Learned estimates of DFT results for possibly hypothetical materials (not calculations):

With ML-r²SCAN with hybrid band edges, we obtain for amorphous AlErO3 on Si (remark: a learned potential made the glass; this method failed a lab check; 4f levels left out) a conduction band offset (CBO, AlErO₃ relative to Si) of 1.71 eV.